{"formula": "LiIO2F2", "sg": "Cmcm, #63", "xc": "ML-r²SCAN shifted to the HSE06 gap", "estimated absorption onset energy minus bandgap [eV]": 0.148}
{"formula": "MnMg", "sg": "Pm-3m", "xc": "ML-r2SCAN", "width of the widest forbidden frequency range between phonon bands [cm^-1]": 10}